Estimates for ideal, clean interfaces

NbAs(101) deposited on MoC(10-10) / ML-r2SCAN+rVV10 / separation work: 3.46 J/m^2
ZrRu(100) deposited on ScAl3(100) / ML-r2SCAN+rVV10 / separation work: 4.76 J/m^2
DyH2(111) deposited on NbPd3(101) / ML-r2SCAN+rVV10 / separation work: 2.8 J/m^2
Fm-3m Rh(110) on C2/m NbAs2(20-1) / ML-r2SCAN+rVV10 / separation work: 3.8 J/m^2
Sc3InN(110) deposited on YbSi2(10-11) / ML-r2SCAN+rVV10 / separation work: 1.86 J/m^2
I4/mmm La2BiO2(101) on F-43m AlP(100) / ML-r2SCAN+rVV10 (remark: this method failed a lab check: work of separation) / separation work: 1.52 J/m^2
Ca3WO6(001) deposited on AlInAs2(112) [zincblende (110)] / ML-r2SCAN+rVV10 / separation work: 1.19 J/m^2
P63/mcm Zr5Si3(10-10) on Fm-3m Al(100) / ML-r2SCAN+rVV10 / separation work: 3.5 J/m^2
CuZn(110) deposited on CoSi(001) (FeSi structure) / ML-r2SCAN+rVV10 (remark: this method has passed no lab check, and failed one on pairs that react) / ideal work of separation (W_sep): 2.99 J/m^2
Zr2Ni(110) deposited on CuAlSe2(101) / ML-r2SCAN+rVV10 (remark: this method failed a lab check: work of separation) / separation work: 2.45 J/m^2
ScF3(100) deposited on CaSe(100) / ML-r2SCAN+rVV10 / separation work: 0.6 J/m^2
I-43d Y2C3(100) on Fd-3m Ti2C(100) / ML-r2SCAN+rVV10 / separation work: 2.37 J/m^2
P6222 NbSi2(10-10) on P-421m BaS3(001) / ML-r2SCAN+rVV10 (remark: this method failed a lab check: work of separation) / separation work: 2.36 J/m^2
TiAl3(001) deposited on NdZn(100) / ML-r2SCAN+rVV10 / separation work: 2.95 J/m^2
Pm-3m Sc3InN(110) on R-3m KNdTe2(10-14) / ML-r2SCAN+rVV10 (remark: this method failed a lab check: work of separation) / separation work: 1.03 J/m^2
Pnnm In4Te3(010) on F-43m AlSb(110) / ML-r2SCAN+rVV10 / separation work: 0.55 J/m^2